Estimates for ideal, clean interfaces

surrogate r²SCAN+rVV10 run on AgAlSe2 (101) (I-42d)/PbZrO3 (001) (Pbam) junction finished: interfacial work of separation = 1.34 J/m^2
surrogate r²SCAN+rVV10 run on WB (001) (I41/amd)/Fe2B (001) (I4/mcm) junction finished: interfacial work of separation = 6.29 J/m^2
surrogate r²SCAN+rVV10 run on KH (110) (Fm-3m)/InS (100) (Pnnm) junction finished: interfacial work of separation = 0.88 J/m^2
surrogate r²SCAN+rVV10 run on LaRh (001) (Cmcm)/Zr (0001) (P63/mmc) junction finished: interfacial work of separation = 2.87 J/m^2
surrogate r²SCAN+rVV10 run on P6/mmm YCu5(11-21) on R-3m PdCoO2(0001) finished: interfacial work of separation = 4.45 J/m^2
surrogate r²SCAN+rVV10 run on TaN (11-20) (P-6m2)/SrCaGe (100) (Pnma) junction (remark: this method failed a lab check: work of separation) finished: interfacial work of separation = 1.8 J/m^2
surrogate r²SCAN+rVV10 run on Cmcm NbB(010) on Fd-3m Bi2Ir2O7(100) finished: interfacial work of separation = 4.21 J/m^2
surrogate r²SCAN+rVV10 run on PbCl2 (100) (Pnma)/AgScO2 (01-12) (R-3m) junction finished: interfacial work of separation = 0.59 J/m^2
surrogate r²SCAN+rVV10 run on Nb (111) (Im-3m)/AlAs (111)A (F-43m) junction (remark: this method failed a lab check: work of separation) finished: interfacial work of separation = 3.23 J/m^2
surrogate r²SCAN+rVV10 run on CoPt (100) (P4/mmm)/ErMg (111) (Pm-3m) junction finished: interfacial work of separation = 4.34 J/m^2
surrogate r²SCAN+rVV10 run on Cu2SnTe3 (010) (Imm2)/CuAl2 (211) (I4/mcm) junction finished: interfacial work of separation = 1.08 J/m^2
surrogate r²SCAN+rVV10 run on Ni3N (0001) (P6322)/NbP (103) (I41md) junction finished: interfacial work of separation = 4.09 J/m^2